Note: every value here is a machine-learned estimate of the named method's result; none was calculated or measured. Some random noise has been added.

For the pairing energy for neutral defects (positive = bound) of a vacancy–As defect pair (V_O–As_O) in zircon-type hafnium silicate, ML-hybrid DFT (HSE06) yields 3.1 eV.
We report the ML-hybrid DFT (HSE06) Eb (neutral defects, positive means attraction) for a complex of a substitutional rhenium atom and a vanadium interstitial defect in diamond-cubic germanium as 2.42 eV.
The binding energy Eb (energy released on pairing) for neutral defects that ML-hybrid DFT (HSE06) assigns to a nearest-neighbor Nᵢ–Hfᵢ pair in diamond-cubic Ge is 2.75 eV.
Modelling PbF$_2$(111) (fluorite type) coated with V(110), with an amount of manganese equivalent to 0.20 ML at the boundary (remark: not checked against measurements) with ML-DFT (r2SCAN), one finds that the relaxed work of separation is 1.0 J/m2.
As for W(110) in contact with HfN(110) (rock salt type) across an interface containing chlorine at 3/4 monolayer coverage (remark: this method has passed no lab check, and failed one on pairs that react), the work of separation with ML-r2SCAN+rVV10 comes out at about 1.04 J/m2.
Estimated binding energy (positive if they attract) (between neutral defects) for a defect pair of S substituting for O and Li at an interstitial site in rhombohedral LaAlO3 (ML-hybrid DFT (HSE06)): about 0.4 eV.
For the Ca (fcc)/Ge(100) interface with the cobalt interstitial (remark: an idealized interface), the segregation energy (energy change on moving the dopant from inside the semiconductor to its most stable interface site) at the ML-DFT (r2SCAN) level of theory is -1.62 eV.
The ML-r2SCAN+rVV10 value of the relaxed interfacial work of separation for the Tl(0001)/PtCoO$_2$(11$\bar{2}$0) (delafossite type) boundary decorated with 3/4 ML of fluorine (remark: this method has passed no lab check, and failed one on pairs that react) is about 1.46 J/m2.
When B on Si's site next to interstitial Pd in zinc-blende SiGe (F-43m, an ordered alloy) is treated with ML-hybrid DFT (HSE06), the complex binding energy (neutral pair from neutral constituents, > 0 is attractive) is 1.08 eV.
The ML-hybrid DFT (HSE06) result for the pairing energy (neutral defects, > 0 is attractive) of Sr on Si's site next to interstitial Ag in 3C-SiC (F-43m) is 2.77 eV.
Applied to the W(110)/HfO$_2$(001) (baddeleyite structure) interface with chlorine at 2/3 monolayer coverage (remark: this method failed a lab check: a work of adhesion's change between two substrates), ML-r2SCAN+rVV10 gives the relaxed work of separation (impurity left on the energetically preferred surface) as about 0.4 J/m2.
Checked the ML-DFT (r2SCAN) minimum segregation energy (interface minus semiconductor interior, at the most favourable site) for substitutional arsenic on the Si site at the SiGe(100) face beneath a layer of NiGa (CsCl type) (remark: an idealized interface) and got -0.3 eV.
According to ML-DFT (r2SCAN), the separation energy per unit area (after relaxation, impurity kept on the side that minimizes the energy) for Al(111) on YB$_6$(111) (calcium hexaboride type) with 9.2e14 atoms/cm² of chlorine trapped beneath the film (remark: not checked against measurements) equals about 0.09 J/m2.
Here the binding energy (positive if they attract) (between neutral defects) for a nickel–silver defect pair (Ni_i–Ag_Hf) in monoclinic hafnium dioxide (P21/c) is given by ML-hybrid DFT (HSE06) as 5.63 eV.
For a vacancy of Zn next to Zr on Zn's site in zinc-blende ZnS (F-43m), we find the ML-hybrid DFT (HSE06) binding energy (positive if they attract) (between neutral defects) to be about 4.5 eV.
With exchange and correlation described by ML-hybrid DFT (HSE06), the capture energy (drop in energy on adding one neutral interstitial to the neutral cluster) for an extra vanadium atom between lattice sites attached to a vacant site bordered by two B in substitutional positions in germanium is 4.2 eV.
